Estimates, from a fitted model

Columns: ML-estimated band gap energy [eV]; ML-estimated thermal conductivity κ [W/m·K]; ML-estimated bulk modulus [GPa]
Zr2N2O7 3.49, 3.2, 76
CeGaSe2O 1.42, 1.3, 66
tetragonal K0.3Rb0.7O3 (#140) 2.60, 0.9, 18.4
K2TeF6 5.03, 1.0, 22.2
barium ozonide 1.82, 1.1, 24.4
Nd2Ag2Sb2S9 1.61, 0.74, 48.0
SnBa2 0.66, 0.70, 21.6
LiEuAsSe3 1.54, 1.0, 33.0
Ca2.66La1.34Bi3 0.15, 1.6, 41.6
Cd4SrBa2Se7 2.19, 0.66, 42.6
Cs0.9K0.1FeMo2O8 2.27, 2.2, 29.1
Cd0.2Zn0.8In2Te4 1.42, 1.6, 30.5
LiInBr4O12 4.89, 1.3, 24.4
TeF3.35Br0.65 4.45, 0.8, 16.9
BiOsS 0.59, 6.3, 135
Sr1.89La0.11FeSbO6 2.36, 3.6, 161
AlSb0.45As0.55 1.68, 24, 67
SrCsCO3F 6.36, 1.2, 47.4
R3m Mo0.23W0.77S2 2.09, 72, 58
FeLiS2 1.19, 7.7, 45.2
Y0.92Nd0.08VO4 3.71, 8, 130
Bi4Sr7Se13 0.99, 0.71, 45.2
cubic Rb0.06K0.94I (#225) 5.95, 1.8, 12.1
Ga6Ti2Ba2O15 3.71, 2.1, 112